Machine-learning estimates, not calculations

| compound | symmetry | system | method | migration barrier [eV] |
|---|---|---|---|---|
| InP | F-43m | Ge migration by the interstitial mechanism, zinc-blende, charge +4 | ML-predicted r2SCAN meta-GGA | 1.92 |
| TaN | P-6m2 | In migration by the vacancy mechanism, WC-type, on N's site, paired with a vacancy of N | ML-predicted r2SCAN meta-GGA | 4.97 |
| TaC | Fm-3m | Se migration by the vacancy mechanism, rock-salt, on Ta's site, paired with a vacancy of Ta | estimated r2SCAN meta-GGA | 4.63 |
| GeO₂ | P3₁21 | Pᵢ diffusion, α-quartz, singly positive | surrogate r2SCAN meta-GGA | 1.33 |
| BAs | F4̄3m | Crᵢ diffusion, zinc-blende, triply positive | estimated r2SCAN meta-GGA | 2.39 |
| ZnSe | F4̄3m | Inᵢ diffusion, zinc-blende, singly positive | estimated r2SCAN meta-GGA | 0.95 |
| ZrO₂ | P4₂/nmc | Alᵢ diffusion, tetragonal, triply positive | ML-predicted HSE06 hybrid DFT | 2.21 |
| ZnTe | F4̄3m | vacancy-mediated niobium diffusion on the zinc sublattice, zinc-blende, doubly negative | ML-HSE06 hybrid DFT | 1.52 |
| ordered Si₀.₅Ge₀.₅ | F4̄3m | Snᵢ diffusion, ordered zinc-blende, singly negative | surrogate r2SCAN meta-GGA | 0.96 |
| HfO₂ | Pca2₁ | vacancy-mediated cadmium diffusion on the hafnium sublattice, polar orthorhombic, net charge -6 | surrogate HSE06 hybrid DFT | 2.42 |
| SnO | P4/nmm | Geᵢ diffusion, tetragonal, doubly negative | surrogate r2SCAN meta-GGA | 1 |
| WSe₂ | P6₃/mmc | Pᵢ diffusion, bulk 2H, singly positive | ML-predicted r2SCAN meta-GGA | 1.08 |
| Y₂O₃ | Ia3̄ | Biᵢ diffusion, bixbyite, singly negative | ML-r2SCAN meta-GGA | 1.26 |
| SiC | F-43m | S migration by the vacancy mechanism, 3C, on C's site, paired with a vacancy of C, charge -1 | ML-r2SCAN meta-GGA | 3.88 |
| LaAlO₃ | R3̄c | Crᵢ diffusion, rhombohedral, doubly positive | estimated r2SCAN meta-GGA | 1.72 |
| InGaZnO₄ | P2/m | Taᵢ diffusion, ordered crystalline, doubly positive | ML-r2SCAN meta-GGA | 1.16 |
| LiTaO₃ | R3c | Gaᵢ diffusion, rhombohedral, singly positive | estimated HSE06 hybrid DFT | 1.05 |
| WS₂ | P6₃/mmc | Hfᵢ diffusion, bulk 2H, doubly positive | ML-estimated HSE06 hybrid DFT | 1.63 |
| TiO₂ | I4₁/amd | Feᵢ diffusion, anatase, doubly positive | surrogate r2SCAN meta-GGA | 0.83 |
| CdTe | F-43m | La migration by the vacancy mechanism, zinc-blende, on Cd's site, paired with a vacancy of Cd, charge -1 | ML-r2SCAN meta-GGA | 1.45 |
| Ta | Im3̄m | vacancy-mediated lutetium diffusion on the tantalum sublattice, bcc | ML-estimated r2SCAN meta-GGA | 1.05 |
| NiSi₂ | Fm3̄m | vacancy-mediated platinum diffusion on the silicon sublattice, fluorite-type | ML-predicted r2SCAN meta-GGA | 1.89 |
| AlN | P63mc | I migration by the interstitial mechanism, wurtzite, charge +1 | estimated r2SCAN meta-GGA | 1.6 |
| HfSiO₄ | I4₁/amd | Alᵢ diffusion, zircon-type, singly negative | ML-r2SCAN meta-GGA | 0.99 |
| Pt | Fm-3m | F migration by the interstitial mechanism, fcc | surrogate r2SCAN meta-GGA | 1 |
| YF₃ | Pnma | Iᵢ diffusion, orthorhombic, triply positive | ML-estimated r2SCAN meta-GGA | 1.57 |
| CaF₂ | Fm3̄m | vacancy-mediated chlorine diffusion on the fluorine sublattice, fluorite-type, singly positive | ML-predicted r2SCAN meta-GGA | 1.79 |
| ZrN | Fm3̄m | vacancy-mediated arsenic diffusion on the zirconium sublattice, rock-salt | surrogate r2SCAN meta-GGA | 3.04 |
| In2O3 | Ia-3 | Cu migration by the vacancy mechanism, bixbyite, on In's site, paired with a vacancy of In, charge -5 | ML-predicted r2SCAN meta-GGA | 1.87 |
| Sc₂O₃ | Ia3̄ | vacancy-mediated tellurium diffusion on the oxygen sublattice, bixbyite, net charge 0 | surrogate HSE06 hybrid DFT | 4.03 |
| CoSi₂ | Fm3̄m | vacancy-mediated molybdenum diffusion on the silicon sublattice, fluorite-type | ML-estimated r2SCAN meta-GGA | 2.14 |
| Ge | Fd3̄m | Crᵢ diffusion, diamond-cubic, net charge 0 | surrogate r2SCAN meta-GGA | 0.54 |